ML-r²SCAN predicts that the (112) surface of HfCuSiAs in P4/nmm has an electron work function of 4.4 eV.